1. ZrCo<sub>4</sub>Ge<sub>2</sub> (zirconium cobalt germanide) [Pnnm]: ML-r²SCAN 66 component of the elastic stiffness tensor in Voigt notation 86 GPa
2. intermetallic SrAl<sub>4</sub> [I4/mmm]: ML-r²SCAN density of states at the Fermi energy 0.24 per eV per atom
3. AlCuSnGePd<sub>5</sub> [Fmmm]: ML-r²SCAN E<sub>form</sub> (SOC) -0.5 eV atom⁻¹
4. Al2CrTe4 [Imma]: ML-r²SCAN incompressibility K 45 GPa
5. intermetallic Hf<sub>2</sub>Pd<sub>7</sub> [Immm]: ML-r²SCAN cohesive energy E<sub>c</sub> including the spin-orbit interaction 5.3 eV atom⁻¹
6. Sn<sub>3</sub>AuGe<sub>3</sub> (tin gold germanide) [C2/m]: ML-r²SCAN density of states at the Fermi energy 0.27 per eV per atom
7. intermetallic Ca<sub>8</sub>Al<sub>2</sub>Sn [Immm]: ML-r²SCAN cohesive energy E<sub>c</sub> including the spin-orbit interaction 2.7 eV atom⁻¹
8. magnesium(10-10)/ruthenium(0001) interface: ML-r²SCAN+rVV10 ΔΦ (film relative to the substrate) -1.5 eV
9. Sc4Ir5Zr [P4/mmm]: ML-r²SCAN imaginary part of the interband dielectric function at 1.5 eV 25
10. NaCa<sub>2</sub>IO<sub>6</sub> [C2/m]: ML-r²SCAN shifted to the HSE06 gap absorption coefficient at 589 nm from direct transitions 0 per μm
11. Rb<sub>4</sub>(HSO<sub>4</sub>)<sub>2</sub>(H<sub>3</sub>PO<sub>4</sub>)(SO<sub>4</sub>) [P2<sub>1</sub>]: ML-r²SCAN shifted to the HSE06 gap Δn(589 nm) 0.022
12. intermetallic Bi<sub>3</sub>Pd<sub>7</sub> [I-42m]: ML-r²SCAN incompressibility K 122 GPa
13. TlPbBr2Cl [Cmcm]: ML-r²SCAN+rVV10 valence-band separation E<sub>v1</sub> − E<sub>v2</sub> 0.12 eV
14. intermetallic Ir<sub>9</sub>Al<sub>2</sub>Bi [P4/mmm]: ML-r²SCAN 66 component of the elastic stiffness tensor in Voigt notation 147 GPa
15. intermetallic ZnRh<sub>3</sub>Mn<sub>2</sub> [P-31m]: ML-r²SCAN reflectance at a wavelength of 450 nm 51 %
16. Al<sub>0.5625</sub>In<sub>0.4375</sub>As/silicon heterostructure, coherently strained to (110)-oriented Si<sub>0.8125</sub>Ge<sub>0.1875</sub>: ML-HSE06 with spin–orbit coupling predicted bandgap of the second layer 1.2 eV
17. Th2NiSnN [P21/m]: ML-r²SCAN+rVV10 modulus of elasticity in tension 114 GPa
18. Sr2Au8Bi [C2/m]: ML-r²SCAN imaginary part of the interband dielectric function at 0.5 eV 78
19. Sr<sub>3</sub>P<sub>4</sub>(110)/trigonal silica(10-10) interface: ML-r²SCAN+rVV10 shortest film–substrate distance 2.1 angstrom
20. intermetallic Ca<sub>2</sub>Mg<sub>3</sub>Pt<sub>4</sub>Ga [P-4m2]: ML-r²SCAN (remark: probably metallic, and in good metals electrons carry most of the heat) minimum phonon thermal conductivity 0.56 W/(m·K)
21. CsNiP<sub>3</sub>O<sub>9</sub> (21-31) surface [R3], from the bulk band edges: ML-r²SCAN conduction band minimum below the vacuum level 3.0 eV
22. Y<sub>16</sub>Pd<sub>31</sub>Zr<sub>32</sub>N<sub>16</sub>Bi [I-42m]: ML-r²SCAN density of states at the Fermi level 0.54 per eV per atom
23. Zr2SnBi4 [I4/mmm]: ML-r²SCAN+rVV10 density of states at the Fermi level 0.50 per eV per atom
24. Y<sub>3</sub>In<sub>3</sub>Sb<sub>2</sub>O<sub>14</sub> [C2/m]: ML-r²SCAN shifted to the HSE06 gap absorption coefficient at 589 nm from direct transitions 0 per μm